Estimated by a model fitted to DFT

Crystal & Space group & System & Method & Remark & Result \\
\hline
wurtzite GaN & - & vacancy–copper complex (V$_\text{N}$–Cu$_\text{i}$) & ML-estimated HSE06 hybrid DFT & shallow levels aren't counted & transition level above valence band (+2/+1) 2.26 eV \\
4H-SiC & - & antimony–scandium complex (Sb$_\text{Si}$–Sc$_\text{Si}$) & ML-HSE06 hybrid DFT & - & binding energy (positive if they attract) (Sb_Si(+1) + Sc_Si(-1) → Sb_Si–Sc_Si(0)) 0.34 eV \\
monoclinic HfO$_{2}$ & P2$_{1}$/c & sodium–sulfur complex (Na$_\text{Hf}$–S$_\text{O}$) & ML-estimated HSE06 hybrid DFT & - & binding energy (positive if they attract) (Na_Hf(-1) + S_O(+6) → Na_Hf–S_O(+5)) 5.03 eV \\